ML estimates for real and hypothetical materials (not simulated directly)

When orthorhombic Cu$_2$Pd$_3$O$_9$ (Immm) is calculated with ML-r2SCAN, the magnitude of the spin polarisation P at the Fermi energy is 14.4 %. We ran ML-r2SCAN+rVV10 on CsYGeBr6 (P312) and found that its SOC-corrected cohesive energy is 3.47 eV per atom. We ran ML-r2SCAN on hexagonal La$_2$Pt$_7$Al$_{12}$ (P$\bar{6}$) and found that its elastic tensor component C$_{13}$ is 102 GPa. When triclinic Ba$_2$B$_2$S$_5$ (P1) is calculated with ML-HSE06, the electronic polarizability α$_e$ is 28.0 Å³ per formula unit. When orthorhombic Nb$_2$HfCu (Amm2) is calculated with ML-r2SCAN, the ε$_2$ at 1 eV excluding the intraband (Drude) term is 52.8. We ran ML-r2SCAN+rVV10 on Pt (111)/rock salt-structured KCl (110) (remark: this method failed a lab check) and found that its contact angle θ is 137 °. We ran ML-r2SCAN on hexagonal CaMn$_2$Si$_9$ (P6/mmm) and found that its volume scaling exponent of the magnetic moment is 3.64. When RhI2F (C2/m) is calculated with ML-r2SCAN+rVV10, the estimated direct gap E$_g$,dir with spin-orbit coupling included is 1.09 eV. We ran ML-r2SCAN on rhombohedral Ca$_3$Al$_2$In$_2$SnRu (R3m) and found that its ε$_2$ at 0.5 eV excluding the intraband (Drude) term is 33.0. We ran ML-r2SCAN+rVV10 on orthorhombic Cs$_3$NbPoSe$_3$ (Pbcm) and found that its formation energy per atom including spin-orbit coupling is -1.23 eV per atom. We ran ML-r2SCAN on triclinic Ni$_4$Pt$_2$Ge (P1) and found that its net magnetization is 0.345 T. When orthorhombic K$_7$NaHfZr$_3$O$_{12}$ (Pmm2) is calculated with ML-HSE06, the estimated direct gap E$_g$,dir with spin-orbit coupling included is 4.87 eV.